Rough figures, taken from calculations and perturbed at random

Calculations on a vacancy on the O sublattice directly beside the O vacancy in α-quartz SiO2 (space group P3221) with approximate HSE06 yield a neutral-state association energy of 0.1 eV. With approximate HSE06, we obtain for one Mg atom in place of a host Zr atom in the first coordination shell of the Si-on-Zr substitution in monoclinic ZrO2 a fixed-charge binding energy for Mg_Zr(-2) + Si_Zr(0) → Mg_Zr–Si_Zr(-2) of 0.47 eV. Calculations on As on Si's site next to Sn on Ge's site in zinc-blende SiGe (an ordered alloy) with approximate HSE06 (remark: As_Si–Sn_Ge(+1) can rearrange into a lower defect; Sn_Ge(0) can rearrange into a lower defect) yield a neutral binding energy of 0.35 eV. Calculations on P on Si's site next to a vacancy of C in 3C-SiC with approximate HSE06 yield a stabilization energy of the pair in P_Si(+1) + v_C(0) → P_Si–v_C(+1) of 1.08 eV. Calculations on a nearest-neighbor pair of a V_O vacancy and a Zn atom occupying a Ga site in crystalline InGaZnO4, with Ga and Zn ordered in rows with approximate HSE06 yield a binding energy of the complex formed via Zn_Ga(-1) + v_O(0) → Zn_Ga–v_O(-1) of 0.1 eV. With approximate HSE06, we obtain for the Mg_Al-Sc_Al complex in wurtzite AlN a binding energy with pair and constituents neutral of 0.28 eV. With approximate HSE06, we obtain for substitutional nitrogen on the oxygen sublattice next to tantalum on the hafnium site in Hf0.5Zr0.5O2 in hafnia's polar orthorhombic form, with Hf and Zr in alternate (001) planes (remark: the host may rearrange around N_O–Ta_Hf(+6); N_O–Ta_Hf(+6) may not be converged; the host may rearrange around N_O(+5); N_O(+5) may not be converged) a reaction energy gain for N_O(+5) + Ta_Hf(+1) → N_O–Ta_Hf(+6) of -0.75 eV. Calculations on the B_Ga-Si_Ga pair in zinc-blende GaAs (space group F-43m) with approximate HSE06 yield a binding energy (positive if they attract) (B_Ga(0) + Si_Ga(+1) → B_Ga–Si_Ga(+1)) of -0.04 eV. Calculations on the 1NN complex of substitutional Ge on the Al site with one O atom in an interstitial position in corundum (Al2O3) with approximate HSE06 (remark: some electrons of Ge_Al(-3) may be the host's own) yield a binding energy for E_F pinned at the conduction band's bottom of -0.42 eV. Calculations on the C-on-B substitution as a nearest neighbour of S on the N sublattice in cubic BN with approximate HSE06 (remark: C_B–S_N(0) can rearrange into a lower defect; C_B–S_N can rearrange into a lower defect) yield a defect-pair binding energy for C_B(-1) + S_N(+1) → C_B–S_N(0) of 1.96 eV. With approximate HSE06, we obtain for substitutional As on the N site next to the As-on-N substitution in wurtzite GaN an energy gain upon As_N(0) + As_N(+1) → As_N–As_N(+1) of 0.54 eV. Calculations on the Al_In-Ga_In pair in bixbyite In2O3 with approximate HSE06 yield a binding energy of the pair in charge state +1 of 0.52 eV. With approximate HSE06, we obtain for N on the O site beside a F_O substitution in bixbyite Sc2O3 a binding energy (positive if they attract) (F_O(0) + N_O(-1) → F_O–N_O(-1)) of -0.32 eV. Calculations on a complex of phosphorus at a silicon site and a vacant nitrogen site in beta-Si3N4 (space group P63/m) with approximate HSE06 (remark: P_Si–v_N can rearrange into a lower defect) yield a binding energy for P_Si(-1) + v_N(-2) → P_Si–v_N(-3) of 2.83 eV. With approximate HSE06, we obtain for a nearest-neighbor pair of interstitial H and Al at a Ti site in anatase TiO2 a binding energy (Fermi level at the conduction band's bottom) of 0.38 eV. With approximate HSE06, we obtain for a single Cl atom replacing O immediately neighbouring a single Cl atom replacing O in wurtzite ZnO an association energy for Cl_O(+1) + Cl_O(+1) → Cl_O–Cl_O(+2) of -0.09 eV. With approximate HSE06, we obtain for a complex of Na substituting for Ca and a vacancy left by a missing F atom at nearest-neighbour separation in fluorite CaF2 an energy gain upon Na_Ca(-1) + v_F(+1) → Na_Ca–v_F(0) of 0.46 eV. With approximate HSE06, we obtain for the N_O-Sc_Hf complex in monoclinic HfO2 (space group P21/c) a binding energy for all-neutral constituents of 1.85 eV. Calculations on Be on In's site next to N on P's site in zinc-blende InP with approximate HSE06 yield a stabilization energy of the pair in Be_In(-1) + N_P(0) + 3 h⁺ → Be_In–N_P(+2) of 0.2 eV. With approximate HSE06, we obtain for the In_Sn substitutional defect and a single In atom replacing Sn on neighbouring sites in rutile SnO2 (space group P42/mnm) a pair binding energy at total charge 0 of 0.63 eV. Calculations on Re substituting for Mo next to Se replacing a S atom in molybdenite (MoS2) (space group P63/mmc) with approximate HSE06 (remark: the donor level of Re_Mo is probably too deep) yield a binding energy (positive if they attract) (Re_Mo(0) + Se_S(0) + e⁻ → Re_Mo–Se_S(-1)) of 0.35 eV. With approximate HSE06, we obtain for Si on Ge's site next to a vacancy of O in quartz-type GeO2 a binding energy (positive if they attract) (between neutral defects) of -1.43 eV. Calculations on titanium substituting for gallium beside tin replacing a gallium atom in β-Ga2O3 (space group C2/m) with approximate HSE06 yield a defect-pair binding energy for Sn_Ga(+1) + Ti_Ga(+1) → Sn_Ga–Ti_Ga(+2) of 0.14 eV. Calculations on a V_Hf vacancy next to an oxygen vacancy in zircon-type HfSiO4 with approximate HSE06 (remark: v_Hf(-4) may not be converged) yield a binding energy associated with v_Hf(-4) + v_O(+2) → v_Hf–v_O(-2) of 3.79 eV.